# Learned estimates of DFT results (not calculations)

We ran ML-r2SCAN on hexagonal Ti₄CuC₂S (space group #187) and found that its spectral reflectance R(λ) at 650 nm is 45 %.

We ran ML-r2SCAN on trigonal IrPd₄Si₄ (space group #164) and found that its spectral reflectance R(λ) at 650 nm is 51 %.

We ran ML-r2SCAN on cubic Sc₃Al (space group #221) and found that its spectral reflectance R(λ) at 650 nm is 64 %.

We ran ML-r2SCAN on BaLa7 (space group Fm-3m) and found that its spectral reflectance R(λ) at 650 nm is 71 %.

We ran ML-r2SCAN+rVV10 on trigonal Ca₂Y₃MgS₆ (space group #164) and found that its spectral reflectance R(λ) at 650 nm is 46 %.

We ran ML-r2SCAN on IrCo7 (space group Fm-3m) and found that its spectral reflectance R(λ) at 650 nm is 66 %.

We ran ML-r2SCAN on Ti2Pd2Cu2ZnAl (space group P-4m2) and found that its spectral reflectance R(λ) at 650 nm is 50 %.

When Y4LiPSe2 (space group P2/m) is calculated with ML-r2SCAN, the spectral reflectance R(λ) at 650 nm is 35 %.

When cubic Sc₂AlNi (space group #225) is calculated with ML-r2SCAN, the spectral reflectance R(λ) at 650 nm is 41 %.

We ran ML-r2SCAN on orthorhombic La₃Ag₉Al₂ (space group #71) and found that its spectral reflectance R(λ) at 650 nm is 66 %.

When tetragonal Ba₇La₄CoAg₆Au (space group #139) is calculated with ML-r2SCAN, the spectral reflectance R(λ) at 650 nm is 52 %.

When trigonal HoIrGe₂ (space group #162) is calculated with ML-r2SCAN, the spectral reflectance R(λ) at 650 nm is 46 %.

When tetragonal Sc₂IrAg (space group #123) is calculated with ML-r2SCAN, the spectral reflectance R(λ) at 650 nm is 53 %.

When TiNb2C2 (space group C2/c) is calculated with ML-r2SCAN, the spectral reflectance R(λ) at 650 nm is 52 %.

When Ti4Fe10Ru3Pt3 (space group P4/mmm) is calculated with ML-r2SCAN, the spectral reflectance R(λ) at 650 nm is 60 %.

We ran ML-r2SCAN on monoclinic Zn₈V₂In (space group #12) and found that its spectral reflectance R(λ) at 650 nm is 60 %.